{"compound": "Zn2HgGe3F18", "space_group": "R-3", "system": "(14-50) surface, from the bulk band edges", "method": "ML-r2SCAN meta-GGA", "CBM depth below vacuum [eV]": 6.45}
{"compound": "thallium niobium selenide Tl3NbSe4", "space_group": "P21", "system": "selenium vacancy defect (VSe), in the growth that favours it most", "method": "ML-r²SCAN+rVV10 with HSE06 band edges", "remark": "further charges may be stable", "ΔE_f(q = +1) with the Fermi energy at the VBM [eV]": 1.11}
{"compound": "yttrium rhodium arsenide YRhAs6", "space_group": "P3m1", "method": "ML-r2SCAN meta-GGA", "max. plasma freq. [eV]": 1.66}
{"compound": "thallium manganese vanadium chloride TlMnVCl6", "space_group": "C2", "method": "ML-r²SCAN+U+rVV10", "cell volume per atom [A^3/atom]": 27.2}
{"compound": "intermetallic Sc3Ni2Al4", "space_group": "C2/m", "method": "ML-r2SCAN meta-GGA", "electrical resistivity times electron mean free path (ρ·λ) for transport along the best axis [×10⁻¹⁶ Ω m²]": 15.6}
{"compound": "C15H12Br2O", "space_group": "Cc", "method": "ML-r²SCAN+rVV10 shifted to the HSE06 gap", "ideal solar cell efficiency for a 0.5 μm thick absorber with direct absorption only [%]": 0.3}
{"compound": "thorium hafnium oxide ThHf2O6", "space_group": "P-31m", "method": "ML-r²SCAN + spin-orbit coupling", "SOC-induced valence-band spin splitting [meV]": 0.00}
{"compound": "barium gadolinium platinum oxide Ba4GdPt3O12", "space_group": "C2/m", "method": "ML-r2SCAN meta-GGA", "electrical resistivity times electron mean free path (ρ·λ) for transport along the best axis [×10⁻¹⁶ Ω m²]": 71}